# Learned estimates of DFT results for materials that may not exist (not first-principles results)

Task: estimate the ML-HSE06 result for Ta on W's site in Cu2WS4 in P-42m (remark: further charges may be stable).
Answer: (0/-1) thermodynamic transition level above the valence band edge 0.52 eV

Q: What does ML-r2SCAN+rVV10 give for Mo(110)/VSi-ended A15-structured V3Si(001) (remark: this method failed a lab check)?
A: The ideal work of separation is 4.93 J/m^2.